{"formula": "perovskite GaDyO3", "case": "at T = 300 K", "xc": "ML-r2SCAN", "lattice thermal conductivity (c) [W/(m K)]": 6.9}